Source of all values: a machine-learned model estimating the named method's output, not calculations or measurements. Some random noise has been added.

This section concerns Tl(0001) on TaC(001) (rock salt structure) with Cl at 6.0 atoms per nm² trapped beneath the film (remark: this method has passed no lab check, and failed one on pairs that react), whose relaxed interfacial work of separation in ML-r2SCAN+rVV10 is 0.8 J/m².
Question: For ζ-Fe2N-type W2C(111) coated with Sc(0001), with H at a dose of 1.0e15 cm^-2 at the boundary (remark: this method has passed no lab check, and failed one on pairs that react), what is the work of separation after relaxation in ML-r2SCAN+rVV10? Answer: 3.52 J/m².
In ML-r2SCAN, the relaxed work of adhesion associated with Rh(001) deposited over N at a coverage of 1/4 ML on scheelite-type BaWO4(001) (remark: not checked against measurements) is 0.4 J/m2.
For Sn(100) on Ga-ended Ti2GaC(0001) (211 MAX structure) with Cl at a coverage of 0.40 ML between them (remark: this method has passed no lab check, and failed one on pairs that react), the relaxed work of adhesion at the ML-r2SCAN+rVV10 level of theory is 0.62 J/m2.
For the work of adhesion (energy per area to part the interface into relaxed surfaces, leaving the impurity where the energy is lower) for a layer of Ag(111) on a substrate of tetragonal zirconia-type ZrO2(001) with 1.2e15 atoms/cm² of Cl sandwiched between them (remark: not checked against measurements), the ML-r2SCAN value is 0.22 J/m².
We consider the Ni(001)/Mg-ended KMgF3(001) (cubic perovskite structure) junction incorporating 2/3 ML of B (remark: not checked against measurements), for which the ML-r2SCAN relaxed interfacial work of separation is 0.4 J/m2.
The ML-r2SCAN+rVV10 prediction for the relaxed separation work of the Cd(0001)-on-TiO2-ended BaTiO3(001) (cubic perovskite structure) interface carrying 11.6 atoms/nm² of S (remark: this method failed a lab check: a work of adhesion's change between two substrates) is 0.36 J/m².
ML-r2SCAN+rVV10 | Ag(111) in contact with rutile-type TiO2(110) across an interface containing 3.5 H atoms per square nanometre (remark: this method failed a lab check: a work of adhesion's change between two substrates) | work of separation after relaxation | 0.9 J/m2
In the case of Sb(0001) bonded to Ti-ended 211 MAX-type Ti2SnC(0001) with Zr at 2.9 atoms per nm² in between (remark: this method has passed no lab check, and failed one on pairs that react), the work of separation (relaxed, with the impurity staying on whichever surface gives the lower energy) from ML-r2SCAN+rVV10 is 3.2 J/m².
Within the ML-r2SCAN+rVV10 approximation, the work of separation (relaxed separated slabs minus the joined interface, per unit area, with the impurity on its preferred side) for In(101) deposited over C at 9.2 atoms per nm² on Hf-ended aluminium diboride-type HfB2(0001) (remark: this method has passed no lab check, and failed one on pairs that react) takes the value 2.0 J/m2.
According to ML-r2SCAN+rVV10, the work of separation for a film of Ce(111) on ZrC(001) (rock salt structure) with Ti at 1/2 monolayer coverage at the interface (remark: this method has passed no lab check, and failed one on pairs that react) equals about 2.7 J/m².
Based on ML-r2SCAN, the relaxed work of separation (impurity left on the energetically preferred surface) for W(110) on δ-MoN-type MoN(10-11) with 9.3 atoms/nm² of F trapped beneath the film (remark: not checked against measurements) is estimated at about 1.11 J/m2.
With exchange and correlation described by ML-r2SCAN, the impurity-modified work of separation for Pb(111)/Ti-ended Mn5Si3-type Ti5Si3(10-11) with F at a dose of 7.4e14 cm^-2 between film and substrate (remark: not checked against measurements) is 0.1 J/m².
For Pd(111) in contact with baddeleyite-type HfO2(111) across an interface containing 3.1 Cr atoms per square nanometre (remark: not checked against measurements), the relaxed work of separation (impurity left on the energetically preferred surface) at the ML-r2SCAN level of theory is 0.8 J/m².
The ML-r2SCAN relaxed work of separation (cost per unit area of detaching the film, with the impurity on the more favourable face) for Ce(111) in contact with TiSi2(111) (C54 structure) across an interface containing N at 8.9 atoms per nm² (remark: not checked against measurements) is 1.2 J/m2.
If ML-r2SCAN+rVV10 is used for Pd(111) in contact with A-type sesquioxide-type La2O3(0001) across an interface containing 5.6 atoms of C per square nanometre (remark: this method failed a lab check: a work of adhesion's change between two substrates), the resulting relaxed separation energy per unit area is about 1.9 J/m2.
